* NpRhU (Pnma, no. 62): ML-r²SCAN room-temperature resistivity 129 uOhm cm
* WAs (Pnma, no. 62): ML-r²SCAN room-temperature resistivity 56 uOhm cm
* Ru2Ir3La (Cmmm, no. 65): ML-r²SCAN room-temperature resistivity 41.6 uOhm cm
* Ba5Sn4In4 (I4/m, no. 87): ML-r²SCAN room-temperature resistivity 133 uOhm cm
* PaOs2 (Fd-3m, no. 227): ML-PBEsol room-temperature resistivity 129 uOhm cm
* MnPd2Ge (I4/mmm, no. 139): ML-r²SCAN room-temperature resistivity 22.5 uOhm cm
* LiY2Zn4Sn (Cmme, no. 67): ML-r²SCAN room-temperature resistivity 34.8 uOhm cm
* Sr28Mn7Tl7Hg21W6 (P1, no. 1): ML-PBEsol room-temperature resistivity 179 uOhm cm
* Te15Ir45Pt4 (P3m1, no. 156): ML-PBEsol room-temperature resistivity 43.0 uOhm cm
* Ni3Al2S2 (R-3m, no. 166): ML-PBEsol + spin-orbit coupling room-temperature resistivity 28.8 uOhm cm
* YPdP (P63/mmc): ML-r²SCAN room-temperature resistivity 40.3 uOhm cm
* AuPdSi2 (P21/m, no. 11): ML-r²SCAN room-temperature resistivity 22.6 uOhm cm